According to ML-r2SCAN, SnNi8Y3 (R3m) has a C11 of 206 GPa. At the ML-r2SCAN level, PdCa3Si3 (P6/mmm) shows a C11 of 126 GPa. At the ML-r2SCAN level, PbCr2Ca5BaO13 (C2/m) shows a C11 of 150 GPa. According to ML-r2SCAN, VLaON (P4/nmm) has a C11 of 232 GPa. According to ML-r2SCAN, SnV2Ca2Si (P4mm) has a C11 of 103 GPa. At the ML-r2SCAN level, Pt18Sn3Ga2ZnBa6 (C2/m) shows a C11 of 158 GPa. At the ML-r2SCAN level, HgHfBa2Ge6B (Pmma) shows a C11 of 124 GPa. At the ML-r2SCAN+rVV10 and r2SCAN level, AlO4N (P-1) shows a C11 of 113 GPa. At the ML-r2SCAN+U level, Fe2LuBaO5 (Pmma) shows a C11 of 263 GPa. According to ML-r2SCAN, Pt5Ir2Zn3Y3 (F-43m) has a C11 of 215 GPa. At the ML-r2SCAN level, La3PdZn2 (P4/mmm) shows a C11 of 79 GPa. At the ML-r2SCAN+rVV10 level, VCo2Se3 (P21/m) shows a C11 of 42 GPa. At the ML-r2SCAN level, Ni4YC2 (P42/mnm) shows a C11 of 295 GPa. At the ML-r2SCAN level, Ga5Ru2Ba2 (P4/mmm) shows a C11 of 162 GPa. At the ML-r2SCAN+rVV10 level, Bi7Tl6Sc6La3Te14 (Pmma) shows a C11 of 77 GPa. According to ML-r2SCAN, PtSrO3 (P63mc) has a C11 of 113 GPa.